ML-r2SCAN predicts that Ir3InAu2(01-12) (P-3m1, trigonal) has a vacuum work function of 5.04 eV.
ML-r2SCAN gives the (10-12) surface of TiNbGa (P63/mmc) a vacuum work function of 4.23 eV.
ML-r2SCAN gives CuCoSn(103) (I4/mmm, tetragonal) a vacuum work function of 4.49 eV.
ML-r2SCAN predicts that TiRh(100) (Pm-3m, cubic) has a vacuum work function of 4.14 eV.
ML-r2SCAN+rVV10 predicts that Sr3CaNb4N4(010) (Cmcm, orthorhombic) has a vacuum work function of 2.82 eV.
ML-PBEsol gives the (131) surface of Sn2Rh2Al (Cmce) a vacuum work function of 4.57 eV.
ML-PBEsol predicts that TiLi(30-31) (P-62m, hexagonal) has a vacuum work function of 3.31 eV.
ML-r2SCAN gives MgIn(110) (Pm-3m, cubic) a vacuum work function of 3.87 eV.